1. interface of InAsP (50% P) with CdMgSe (6.25% Cd), coherently strained to (001)-oriented InAs: ML-HSE06 with spin–orbit coupling predicted band gap E_g of the first layer 0.7 eV
2. GdRhSi3 (I4mm): ML-r²SCAN elastic stiffness C12 82 GPa
3. Sn22H20N6Te10Zn (P-1): ML-r²SCAN with spin–orbit coupling valence-band spin-splitting energy 0.0 meV
4. Cd2ZnS3 (Imm2): ML-r²SCAN+rVV10 and r²SCAN Fröhlich polaron coupling constant for holes 1.1